Estimates, from a fitted model

For each compound: ML-estimated Debye characteristic temperature [kelvin]; ML-estimated energy of formation [eV/atom]
SiAsIr2: 260, -0.47
Ga0.11Re3Ge6.89: 426, -0.04
AgSe2Mo: 180, -0.46
Al6Ge7: 356, -0.06
Sr5In4Bi5: 147, -0.67
TbSiSn4: 228, -0.36
LaTaVO [P4/nmm, no. 129]: 260, -1.40
Ca2RhO4: 434, -2.33
Zr3Ti4W2O20: 501, -3.10
LuTlGe4: 207, -0.26
LiBi2: 125, -0.26
LaAl0.12Ni4.88: 367, -0.27
Zn2CoH6O6: 424, -1.26
K2.1Rb0.9Sb2Au3: 139, -0.42
Sc3In5O12 [Ia-3d, no. 230]: 492, -2.67
La3Fe4Sn13: 248, -0.35
PCl5: 160, -0.75
LaGa3Zn: 317, -0.53
B0.9V0.1: 1083, -0.21
Na0.3TaS0.6O1.4: 337, -2.33
Ti2.85Rh0.15AlC2 [P6_3/mmc, no. 194]: 736, -0.85
SrCdAsF: 280, -1.97
CaGe2(FeO4)2: 459, -2.10
Ba2TaB8ClO16: 408, -2.85